# A fitted model's guesses for known or invented materials

C2/c Y2SiO5(10-1) on P-3m1 La2O2S(0001), fit 2 by ML-r2SCAN+rVV10 -> shortest interfacial contact distance 2.16 Å
BaO(100) [Fm-3m] on BAsO4(100) [I-4] by ML-r2SCAN+rVV10 -> shortest interfacial contact distance 2.83 Å
P42/nmc HfO2(101) on R-3m LaCuO2(01-12) by ML-r2SCAN+rVV10 -> shortest interfacial contact distance 2.06 Å
SrMg2N2(0001) [P-3m1] on BaB2Se6(001) [Cmce] by ML-r2SCAN+rVV10 -> shortest interfacial contact distance 2.67 Å